Values estimated by a neural network for real and hypothetical materials

With ML-r²SCAN with hybrid band edges, we obtain for the B0.8Dy0.2O1.5–1L WSe2 interface (remark: a learned potential made the glass; this method failed a lab check; 4f levels left out) an electron tunneling barrier of 2.4 eV.

With ML-r²SCAN+rVV10 with HSE06 band edges, we obtain for the LiCl (100) (Fm-3m)/Se (10-10) (P3_121) heterojunction a valence band offset ΔEv (positive if lower in Se) of -2.5 eV.

With ML-r²SCAN+rVV10, we obtain for the TaN-terminated TaN (0001) (ε-TaN structure)–Pt (111) interface (remark: this method failed a lab check) a W_sep of 2.6 J m-2.

With ML-HSE06, we obtain for W_{La} in Ra3La6W2S12O6 in C2/c, monoclinic (remark: further charges may be stable) an acceptor level (0/-) above Ev of 2.3 eV.